Mg<sub>2</sub>AcNaF<sub>8</sub> in P-3, trigonal | ML-r²SCAN | formation enthalpy: -3.87 eV/atom
CdAg<sub>2</sub>SiTeSe<sub>3</sub> in Cm, monoclinic, Mg at an interstitial site | an ML model of the study of a defect (r²SCAN+rVV10, against HSE06's band edges) (remark: further charges may be stable) | defect formation energy for a midgap Fermi level, minimized over the allowed atomic chemical potentials: 2.17 eV
amorphous Pb72Ga21Hf7 oxide | ML-r²SCAN+rVV10 (remark: a learned potential made the glass) | formation energy relative to the pure elements: -1.64 eV/atom
B<sub>11</sub>K<sub>9</sub>Br<sub>5</sub>O in P2<sub>1</sub>, monoclinic | ML-r²SCAN+rVV10 | hole effective mass: 9.3 m0
Mg2La on Ge(001) | ML-r²SCAN | interface energy E<sub>int</sub>: -1.14 J m⁻²
amorphous W33Se67 | ML-r²SCAN+rVV10 (remark: a learned potential made the glass) | formation energy relative to the pure elements: -0.47 eV/atom
Ce<sub>3</sub>GeBPt<sub>13</sub> in P6<sub>3</sub>/m, hexagonal | ML-r²SCAN | formation enthalpy: -0.85 eV/atom
Ga<sub>8</sub>Pt<sub>2</sub>Sc<sub>6</sub>ICl<sub>2</sub>(001) surface in P-1, triclinic | an ML model of the study of adsorption in HSE06 (starting from r²SCAN's structures) | adsorption energy E<sub>ads</sub> of O at the HSE06 level: -0.52 eV